Neural-network predictions for real and hypothetical materials

At the ML-PBE0 level, K$_7$Zr$_6$F$_{31}$ (R$\bar{3}$) shows an electronic permittivity of 2.2.

At the ML-r2SCANh level, Y$_2$MgO$_4$ (Fd$\bar{3}$m) shows an electronic permittivity of 3.3.

According to ML-hybrid DFT (HSE06), BaCu2F6 (P21/m) has an electronic permittivity of 2.3.

According to ML-hybrid DFT (HSE06), KFe$_3$(SeO$_4$)$_2$(OLi)$_6$ (R$\bar{3}$m) has an electronic permittivity of 3.4.

According to ML-hybrid DFT (HSE06), Hf2Ti3InO10 (P1) has an electronic permittivity of 4.7.

According to ML-hybrid DFT (HSE06), CuPtTeO$_6$ (C2/c) has an electronic permittivity of 5.1.

At the ML-hybrid DFT (HSE06) level, perovskite RbUO$_3$ shows an electronic permittivity of 4.2.

At the ML-DFT (r2SCAN) level, Zn$_3$AlAsSe$_3$ (C222$_1$) shows an electronic permittivity by r2SCAN of 6.9.

According to ML-r2SCAN and HSE06, Ba$_2$YGaTe$_5$ (Cmc2$_1$) has an electronic permittivity of 7.2.

According to ML-DFT (r2SCAN), C8H6ClNO2 (P212121) has an electronic permittivity of 2.9.

At the ML-hybrid DFT (HSE06) level, cubic NaNbO$_3$ shows an electronic permittivity of 4.9.

According to ML-DFT (r2SCAN), KAg$_2$Cl$_3$ (P$\bar{3}$m1) has an electronic permittivity by r2SCAN of 3.4.